Estimates for ideal, clean interfaces

Compound; Theory; Remark; Result
VH₂(111) [Fm3̄m]/In(001) [I4/mmm]; ML-estimated r²SCAN+rVV10; -; work of separation (WoS) 1.17 J/m2
P-4m2 HgCdTe2(001) [zincblende (100)] on Pnma YF3(010); ML-estimated r²SCAN+rVV10; -; work of separation (WoS) 0.24 J/m2
Fe(110) on RuO₂(100); ML-estimated r²SCAN+rVV10; this method has passed no lab check, and failed one on pairs that react; interfacial cleavage energy 3.78 J/m2
TbHg(100) [Pm3̄m]/LaNi₂(111) [Fd3̄m]; ML-estimated r²SCAN+rVV10; -; work of separation (WoS) 2.73 J/m2
CaSnO₃(100) [Pnma]/K₂Te(110) [Fm3̄m]; ML-estimated r²SCAN+rVV10; -; work of separation (WoS) 0.83 J/m2
Sc₅Si₃(101̄0) [P6₃/mcm]/PdGa(110) [P2₁3]; ML-estimated r²SCAN+rVV10; -; work of separation (WoS) 3.09 J/m2
Ag(100) [Fm3̄m]/WN(101̄2) [P6̄m2]; ML-estimated r²SCAN+rVV10; -; work of separation (WoS) 3.06 J/m2
WN(101̄0) [P6̄m2]/NiSb₂(101) [Pnnm]; ML-estimated r²SCAN+rVV10; -; work of separation (WoS) 0.82 J/m2